Estimates for ideal, clean interfaces

PdAs₂(111)/V₂AlC(0001)
functional: surrogate r²SCAN+rVV10
work of separation: 3.76 J/m^2

Au(111)/DyCl₃(010)
functional: surrogate r²SCAN+rVV10
remark: this method failed a lab check: work of separation
work of separation: 0.37 J/m^2

ScPt(110)/LaTaO₄(100)
functional: surrogate r²SCAN+rVV10
remark: this method failed a lab check: work of separation
work of separation: 1.42 J/m^2

BaNb₄O₆(001)/YGa₂(101̄1)
functional: surrogate r²SCAN+rVV10
work of separation: 1.5 J/m^2